Machine-learning estimates, not calculations

compound  functional  remark  ideal work of separation (W_sep) [J/m²]
P4/mmm CoPt(001) on Fm-3m CoSi2(111)  ML-predicted r²SCAN+rVV10  -  3.97
GaAs(111)A (F-43m) covered by Ta2GaC(0001) (P63/mmc)  ML-predicted r²SCAN+rVV10  this method failed a lab check: work of separation  2.82